A fitted model's guesses for possibly hypothetical materials:

At the ML-r2SCAN+rVV10 level, Y4ZrSb5 (I4/mmm) shows a reflectance (450 nm) of 40.4 %. According to ML-r²SCAN, Cu2Pt4TiTa (P4/mmm, tetragonal) has a reflectance (450 nm) of 54.5 %. According to ML-r²SCAN, Pd5In2Se2 (Cm) has a reflectance (450 nm) of 47.2 %. According to ML-r²SCAN, Zn9Ti2Zr (R-3m, rhombohedral) has a reflectance (450 nm) of 48.3 %. At the ML-r²SCAN level, TaAl6B4Ru2 (Cmc21) shows a reflectance (450 nm) of 47.4 %. At the ML-r²SCAN level, Tb5Mg24 (I-43m) shows a reflectance (450 nm) of 69.4 %. At the ML-r²SCAN level, Ni6TiGa5 (Cmmm, orthorhombic) shows a reflectance (450 nm) of 50.3 %. According to ML-r²SCAN, YCa2S3 (I4/mmm, tetragonal) has a reflectance (450 nm) of 7.9 %.